{"formula": "Ge4Na4O16TiZr2", "sg": "#15", "xc": "ML-r2SCAN + SOC", "conduction spin splitting [meV]": 0.0}
{"formula": "CaInPdPt", "sg": "#187", "xc": "ML-r²SCAN", "lowest plasmon [eV]": 10.8}
{"formula": "Al3FeNb4Sr2", "sg": "#115", "xc": "ML-r²SCAN", "density [g/cm³]": 5.27}
{"formula": "CoAl(110) on HfSiO4(100) (zircon structure)", "xc": "ML-r2SCAN+rVV10", "remark": "this method failed a lab check", "contact angle [degrees]": 129}
{"formula": "film of cubic GaAs(110) on spinel MgSc2S4(100)", "xc": "ML-r2SCAN+rVV10 with HSE06 band edges", "conduction offset (film less substrate) [eV]": 0.50}
{"formula": "Hf2Fe17", "sg": "R-3m", "xc": "ML-r²SCAN", "width of hyperbolic range [eV]": 0.000}
{"formula": "Br3NY2", "sg": "#72", "xc": "ML-r2SCAN+rVV10 shifted to the HSE06 gap", "refractive index at 589 nm (along c)": 2.13}
{"formula": "LiBe4", "sg": "I4/m", "xc": "ML-r²SCAN", "absorption of a small sphere in water (700 to 1350 nm) [μm²/μm³]": 6.58}